compound & space group & case & theory & remark & result \\
\hline
barium magnesium zirconium oxide Ba$_2$MgZr$_3$O$_9$ & P4/mmm, tetragonal & - & ML-r2SCAN+rVV10, averaged at 300 K & - & average hole effective mass 2.13 m₀ \\
Cs2BrClF8 & Immm & - & ML-HSE & - & electronic dielectric constant 2.27 \\
Nb$_6$GaAg$_8$Sn$_2$ intermetallic & Amm2, orthorhombic & (111) face & ML-r²SCAN & - & adsorption energy of CH$_3$ calculated with the r²SCAN functional -0.04 eV \\
SrZnOS (strontium zinc oxysulfide) & P6$_3$mc, hexagonal & - & ML-r²SCAN & - & effective mass of electrons 0.276 m₀ \\
LaGaO$_3$ (lanthanum gallate) & Pm$\bar{3}$m, cubic & La$_\text{i}$ migration, ion charge: 3, path: the easiest & ML-r2SCAN on a learned potential's paths & - & migration barrier 0.89 eV \\
W$_7$InLiSi$_{13}$N$_{28}$ & R3, rhombohedral & temperature: 300 & ML-r²SCAN & - & r2SCAN-BTE orientationally averaged lattice thermal conductivity at room temperature in the isotopically pure limit 82 W/(m·K) \\
Ge (germanium) & Fd$\bar{3}$m, cubic & boron at a substitutional site (B$_\text{Ge}$), optimal growth conditions for forming the defect & ML-r2SCAN with HSE06 band edges & further charges may be stable & formation energy (E$_F$ = E$_g$/2) 0.87 eV \\
lead zinc molybdenum oxide Pb$_2$ZnMoO$_6$ & Imm2, orthorhombic & (010) face & ML-r2SCAN+U+rVV10 & - & E$_{surf}$ 0.68 J m⁻² \\
Ca$_2$Si(011) grown on ZnSnF$_6$(11$\bar{2}$0) & - & - & ML-r2SCAN+rVV10 & this method failed a lab check & work of interfacial separation 3.32 J m⁻² \\
Ba$_3$PO$_2$N$_2$H & Pnma, orthorhombic & - & ML-HSE & - & predicted energy gap 3.77 eV \\
Au$_2$Ni$_4$Fe$_5$ScMg$_3$ & Cm, monoclinic & - & ML-HSE & - & predicted energy gap 0.00 eV \\
junction between Al$_{0.125}$Ga$_{0.875}$As$_{0.8125}$Sb$_{0.1875}$ and HgZnSe (25% Hg), pseudomorphic on InAs$_{0.25}$P$_{0.75}$(001) & - & - & ML-HSE06 + spin-orbit coupling & this method failed a lab check & barrier height for holes going from Al$_{0.125}$Ga$_{0.875}$As$_{0.8125}$Sb$_{0.1875}$ to Hg$_{0.25}$Zn$_{0.75}$Se 0.76 eV \\